# Learned estimates of DFT results for known or invented materials

We ran ML-r2SCAN+rVV10 on trigonal In2Sr2S5 (P-3m1, trigonal) and found that its widest phononic band gap is 31 1/cm.
When monoclinic Cd2Mg6BTe8S (P21/c, monoclinic) is calculated with ML-r2SCAN+rVV10, the widest phononic band gap is 173 1/cm.
When rhombohedral SrNb2O11P2 (R-3c, rhombohedral) is calculated with ML-DFT-r2SCAN, the widest phononic band gap is 188 1/cm.
We ran ML-DFT-r2SCAN on monoclinic SrP3 (C2/m, monoclinic) and found that its widest phononic band gap is 58 1/cm.
When Ca5Bi3F (I4/mcm) is calculated with ML-r2SCAN+rVV10, the widest phononic band gap is 31 1/cm.
When trigonal As (P3121, trigonal) is calculated with ML-r2SCAN+rVV10, the widest phononic band gap is 29 1/cm.
We ran ML-DFT-r2SCAN on tetragonal Al2AuRu3 (P4/mmm, tetragonal) and found that its widest phononic band gap is 31 1/cm.
We ran ML-r2SCAN+U on Cs2PtF6 (P42/nmc) and found that its widest phononic band gap is 238 1/cm.